Estimated by a model fitted to DFT

At the ML-estimated r²SCAN+rVV10 level, YGe(001) (Cmcm) deposited on LaRu2(100) (Fd-3m) shows a work of interfacial separation of 2.44 J/m².
At the ML-estimated r²SCAN+rVV10 level, Zr2InN(0001) (P63/mmc) deposited on YCo5(0001) (P6/mmm) shows a work of interfacial separation of 4.66 J/m².